Approximate values from a learned model for possibly hypothetical materials (not calculations).

| formula | symmetry | case | theory | result |
|---|---|---|---|---|
| Ba4ZrO6 | I4/mmm | (001) surface | ML-RPBE | DFT (RPBE) adsorption energy for H* 0.57 eV |
| Sr3AlAs3 | P21/c | (001) surface | ML-r²SCAN | DFT-r2SCAN adsorption energy of atomic sulfur -1.13 eV |
| Sr4AgZn | P4/mmm, #123 | (100) facet | ML-RPBE | DFT (RPBE) adsorption energy for H* -0.50 eV |
| Rh7Au5Be10 | Amm2, #38 | (213) facet | ML-RPBE | DFT (RPBE) adsorption energy for S* -1.58 eV |
| CeRh2ZnSi | I4mm | (110) surface | ML-RPBE | DFT (RPBE) adsorption energy for N* -0.99 eV |
| ScGa3Fe9SnPt2 | Pc | (010) surface | ML-RPBE | DFT (RPBE) adsorption energy for H* -0.47 eV |
| LiHf2S4 | Fd-3m, #227 | (100) facet | ML-RPBE | DFT (RPBE) adsorption energy for O* -0.81 eV |
| Mg2CoIr5B2 | P4/mbm, #127 | (100) facet | ML-RPBE | DFT (RPBE) adsorption energy for H* -0.84 eV |
| Mg2HgTe3 | Cc, #9 | (110) facet | an ML model of the study of adsorption in HSE06+D4 (starting from r2SCAN+rVV10's structures) | energy change on sulfur adsorption using the HSE06 hybrid functional with Grimme's D4 dispersion 0.12 eV |
| Chevrel-phase UMo6S8 | - | (11-20) facet | ML-RPBE | RPBE-calculated adsorption energy E_ads for CO -1.00 eV |
| Ta4GaB | P4/nbm, #125 | (100) facet | an ML model of the study of adsorption in HSE06 (starting from r2SCAN's structures) | E_ads(H) from HSE06 -1.17 eV |
| Mn2Si2O7 | Cm, #8 | (100) facet | ML-RPBE | DFT (RPBE) adsorption energy for O* 2.95 eV |
| SrRh4Cu | Cmmm, #65 | (131) facet | an ML model of the study of adsorption in HSE06+D4 (starting from r2SCAN's structures) | energy change on oxygen adsorption using the HSE06 hybrid functional with Grimme's D4 dispersion -0.59 eV |
| InFe3Co2 | P6/mmm | (11-21) surface | an ML model of the study of adsorption in HSE06+D4 (starting from r2SCAN's structures) | energy change on hydrogen adsorption using the HSE06 hybrid functional with Grimme's D4 dispersion -0.82 eV |
| Zr3SiN2 | P63/mmc, #194 | (11-22) facet | an ML model of the study of adsorption in HSE06 (starting from r2SCAN's structures) | E_ads of COOH (HSE06) -2.30 eV |
| InAl2Ge2Os3 | R3m, #160 | (11-20) facet | ML-r²SCAN | DFT-r2SCAN adsorption energy of atomic carbon 2.03 eV |